{"compound": "BeSe2Zn", "space_group": "Pna21, no. 33", "system": "Se-on-Zn antisite defect (Se_Zn), in the growth that favours it most", "method": "ML-r2SCAN+rVV10 with HSE06 band edges", "remark": "further charges may be stable", "formation energy with Fermi level at valence band top (charge +1) [eV]": 1.23}